Machine-learning estimates, not calculations

{"formula": "KBr (100) [Fm-3m]/CrN (100) [Fm-3m] interface", "xc": "ML-predicted r2SCAN+rVV10", "ideal work of separation (W_sep) [J/m^2]": 0.4}
{"formula": "W (110) [Im-3m]/MoSi₂ (101) [I4/mmm] interface", "xc": "ML-predicted r2SCAN+rVV10", "ideal work of separation (W_sep) [J/m^2]": 4.6}
{"formula": "Fm-3m Cu(110) on Pnma LaYO3(100)", "xc": "ML-predicted r2SCAN+rVV10", "remark": "this method failed a lab check: work of separation", "ideal work of separation (W_sep) [J/m^2]": 1.3}
{"formula": "Ag (110) [Fm-3m]/NbN (10-10) [P-6m2] interface", "xc": "ML-predicted r2SCAN+rVV10", "ideal work of separation (W_sep) [J/m^2]": 1.6}
{"formula": "ZrN (100) [Fm-3m]/InGaAs₂ (100) [P-4m2] [zincblende (110)] interface", "xc": "ML-predicted r2SCAN+rVV10", "remark": "this method failed a lab check: work of separation", "ideal work of separation (W_sep) [J/m^2]": 1.2}
{"formula": "HfN (100) [Fm-3m]/LaOF (001) [P4/nmm] interface", "xc": "ML-predicted r2SCAN+rVV10", "remark": "this method failed a lab check: work of separation", "ideal work of separation (W_sep) [J/m^2]": 1.5}
{"formula": "MnAl (001) [P4/mmm]/LaS (100) [Fm-3m] interface", "xc": "ML-predicted r2SCAN+rVV10", "ideal work of separation (W_sep) [J/m^2]": 1.8}
{"formula": "P-3m1 CaMg2Sb2(0001) on Fm-3m Li3Sb(111)", "xc": "ML-predicted r2SCAN+rVV10", "ideal work of separation (W_sep) [J/m^2]": 1.2}
{"formula": "SmRh (111) [Pm-3m]/GaSe (0001) [P-6m2] interface", "xc": "ML-predicted r2SCAN+rVV10", "remark": "this method failed a lab check: work of separation", "ideal work of separation (W_sep) [J/m^2]": 1.2}
{"formula": "TmTl (100) [Pm-3m]/Ta₂N (0001) [P-31m] interface", "xc": "ML-predicted r2SCAN+rVV10", "ideal work of separation (W_sep) [J/m^2]": 3.7}
{"formula": "Pmmn Ag3Sn(021) on I41/amd Sn(101)", "xc": "ML-predicted r2SCAN+rVV10", "ideal work of separation (W_sep) [J/m^2]": 1.3}
{"formula": "ZrTe₂ (0001) [P-3m1]/TaGe₂ (10-11) [P6₂22] interface", "xc": "ML-predicted r2SCAN+rVV10", "ideal work of separation (W_sep) [J/m^2]": 0.6}
{"formula": "TmTl (100) [Pm-3m]/Pd₃S (001) [Cmcm] interface", "xc": "ML-predicted r2SCAN+rVV10", "ideal work of separation (W_sep) [J/m^2]": 4.1}
{"formula": "Zn₂SnO₄ (011) [Imma] [spinel (111)]/Sc₂O₂S (0001) [P6₃/mmc] interface", "xc": "ML-predicted r2SCAN+rVV10", "ideal work of separation (W_sep) [J/m^2]": 2}
{"formula": "Pm (0001) [P6₃/mmc]/InSbS₃ (001) [Pnma] interface", "xc": "ML-predicted r2SCAN+rVV10", "remark": "this method failed a lab check: work of separation", "ideal work of separation (W_sep) [J/m^2]": 2.7}
{"formula": "Im-3m Mo(110) on P6/mmm HfB2(10-11)", "xc": "ML-predicted r2SCAN+rVV10", "ideal work of separation (W_sep) [J/m^2]": 4.9}